However they are worded, all statements below give machine-learned estimates of the named method's results, not calculations or measurements. Some random noise has been added.

[surrogate HSE06] The binding energy (positive if they attract) (between neutral defects) for the complex formed by an oxygen self-interstitial and the chromium interstitial in rutile (TiO2) is 2.4 eV.
Within surrogate HSE06, the E$_{bind}$ for neutral defects (positive if bound) for a molybdenum–vacancy defect pair (Mo$_{\mathrm{La}}$–V$_{\mathrm{La}}$) in rhombohedral lanthanum aluminum oxide comes to 1.4 eV.
Surrogate HSE06 predicts the binding energy (positive = bound) for neutral pair from neutral constituents for N on Ge's site next to interstitial N in diamond-cubic Ge (Fd-3m) to be 2.0 eV.
The value we adopt for the surrogate r²SCAN+rVV10 work of separation (relaxed separated slabs minus the joined interface, per unit area, with the impurity on its preferred side) of corundum-type Al2O3(11-20) covered first with a sheet density of 1.3e15 Mg atoms per cm² and then with Pd(001) (remark: this method failed a lab check: a work of adhesion's change between two substrates) is 1.89 J m⁻².
The value we adopt for the surrogate HSE06 binding energy (neutral defects, positive if bound) of a Ti–Fe defect pair (Ti_i–Fe_Ge) in diamond-cubic Ge is 2.94 eV.
Method: surrogate r²SCAN+rVV10; property: film-substrate work of separation (including relaxation, with the impurity remaining on the surface where it is more stable); structure: an overlayer of Au(111) on Ni2Si(210) with B at 6.4 atoms per nm² at the buried interface (remark: this method has passed no lab check, and failed one on pairs that react); value: 2.5 J m⁻².
[surrogate r²SCAN+rVV10] The relaxed interfacial work of separation for Ga(010) on MgF2(110) with 1.62 ML of Cl between them (remark: this method failed a lab check: a work of adhesion's change between two substrates) is about 0.4 J m⁻².
With exchange and correlation described by surrogate HSE06, the neutral binding energy (referenced to the two isolated neutral defects, positive if pairing is favoured) for an adsorbed S atom directly beside an adsorbed Au atom in WS2 monolayer is about 1.68 eV.
